# Learned estimates of DFT results (not first-principles results)

Ti₂CeN₄(112) surface (Cmcm, #63) was studied in ML-r2SCAN+rVV10, where its γ_surf equals 1.61 J m-2.
Within ML-r2SCAN, MnScGe(101) surface (Pnma, #62) is found to have a γ_surf of 1.49 J m-2.
ZrW₂ (111) on a PbTe (100) substrate was studied in ML-r2SCAN+rVV10 (remark: this method failed a lab check), where its work of interfacial separation equals 2.67 J m-2.
Within ML-HSE06 with spin-orbit coupling where it matters, averaged at 300 K, over all directions, MnBS₂ (I4̄2d, #122) is found to have an average effective mass of holes with the HSE06 hybrid functional of 1.25 m_e.
Within ML-r2SCAN+rVV10, GaAsS₃ (Pnma, #62) is found to have a formation enthalpy of -0.42 eV per atom.
Within ML-r2SCAN+rVV10, Ba2CaGa2As4 (C2/m) (at 300 K) is found to have a k_L (no isotope scattering) of 2.13 W/mK.
YPt3 on F-terminated diamond(110) was studied in ML-r2SCAN, where its energy per unit interface area equals -3.68 J m-2.
Within an ML model of a dielectric-dependent hybrid + SOC, a β-Ga₂O₃/β-AlGaO₃ heterostructure, (010) orientation, at the in-plane lattice constant of β-In₀.₂₅Ga₁.₇₅O₃ (remark: this method failed a lab check) is found to have a conduction band offset E_c(β-AlGaO₃) − E_c(β-Ga₂O₃) of 1.02 eV.